{"formula": "Ba2GeTe2S2", "sg": "P21/m", "case": "neutral Te vacancy, Te-rich", "xc": "ML-r²SCAN+rVV10", "ΔEf [eV]": 1.2}
{"formula": "Ba₃Cr₅O₁₅", "sg": "P4/mbm", "case": "neutral Ba vacancy, Ba-rich chemical potentials", "xc": "ML-r2SCAN meta-GGA", "ΔEf [eV]": 8.6}
{"formula": "Cu₅F₁₄Mg₂", "sg": "C2/c", "case": "neutral F vacancy, F-rich chemical potentials", "xc": "ML-r2SCAN meta-GGA", "ΔEf [eV]": 3.6}
{"formula": "B₄ScTc", "sg": "Pbam", "case": "neutral Sc vacancy, Sc-rich chemical potentials", "xc": "ML-r2SCAN meta-GGA", "ΔEf [eV]": 4.8}
{"formula": "spinel Cr₄CuFeS₈", "case": "neutral S vacancy, S-rich chemical potentials", "xc": "ML-r2SCAN meta-GGA", "ΔEf [eV]": 3.1}
{"formula": "InNTiZr", "sg": "P3̄m1", "case": "neutral Ti vacancy, Ti-rich chemical potentials", "xc": "ML-r2SCAN meta-GGA", "ΔEf [eV]": 2.8}
{"formula": "Fe₄La₃O₁₂Y", "sg": "Pm", "case": "neutral O vacancy, O-rich chemical potentials", "xc": "ML-r²SCAN+U", "ΔEf [eV]": 4.7}
{"formula": "In₂P₄SnTe", "sg": "I4̄2m", "case": "neutral P vacancy, P-rich chemical potentials", "xc": "ML-r2SCAN meta-GGA", "ΔEf [eV]": 1.3}